Estimates from a network trained on simulations for real and hypothetical materials (not simulated directly)

amorphous Si68Ni32 oxynitride with 39% N
functional: ML-r2SCAN+rVV10
remark: a learned potential made the glass
energy of formation: -1.89 eV/atom

(SrO)0.857(Al2O3)0.074(B2O3)0.069 glass
functional: ML-r2SCAN+rVV10
remark: a learned potential made the glass
energy of formation: -3.06 eV/atom